formula, symmetry, system, theory, remark, ionization energy [eV]
FeAsO4, Cmcm, "(112) surface, from the bulk band edges", ML-HSE06, -, 9.05
(112̄0) BaGeN₂ surface, R3̄c, from the bulk band edges, ML-HSE06, -, 3.31
Ag₂CrO₂(PO₄), C2/m, "(201) slab, from the bulk band edges", ML-HSE06, -, 7.42
(011̄2) C₂₄H₃₁BN₉Tl surface, R3m, from the bulk band edges, ML-HSE06, -, 6.01
Ba5Ga6O14, P21/c, "(010) surface, from the bulk band edges", ML-r²SCAN, -, 4.98
Mg3(AsO4)2, R-3m, "(10-14) surface, from the bulk band edges", ML-r²SCAN, -, 8.39
(112̄0) Mn₃CoRuO₆ surface, R3̄c, from the bulk band edges, ML-r²SCAN, -, 3.97
Sr2Ca(BO3)2, C2/m, "(11-2) surface, from the bulk band edges", ML-HSE06, -, 5.99
calcium orthostannate (Ca₂SnO₄), Fddd, "(111) slab, from the bulk band edges", ML-HSE06, -, 5.39
(011) Ca₃MgGeN₄ surface, Pnna, from the bulk band edges, ML-r²SCAN, -, 3.18
(010) BaSm₂ZnO₅ surface, Pnma, from the bulk band edges, ML-r²SCAN, 4f levels left out, 4.25
(110) Cu₂InGaS₄ surface, I4̄2m, from the bulk band edges, ML-r²SCAN, -, 5.24
(100) Bi₂OTe₂ surface, P4/nmm, from the bulk band edges, ML-HSE06, -, 4.88
(111) Y₂ZnS₄ surface, Fd3̄m, from the bulk band edges, ML-r2SCAN+rVV10, -, 4.72
(011) La₂Zn(SO₄)₂(TeO₃)₂ surface, P1̄, from the bulk band edges, ML-r²SCAN, -, 7.48
yttrium zirconate (Y₂Zr₂O₇), P2₁, "(021) slab, from the bulk band edges", ML-r²SCAN, -, 6.61